{"formula": "amorphous Ge₂₁S₇₂Te₇", "xc": "ML-HSE06", "remark": "a learned potential made the glass", "estimated E_g excluding tail states [eV]": 2.77}